Estimated by a model fitted to DFT

1. tetragonal Co₂B(101) on an orthorhombic Cr₃C₂(001) substrate: surrogate r²SCAN+rVV10 work of separation 4.75 J/m²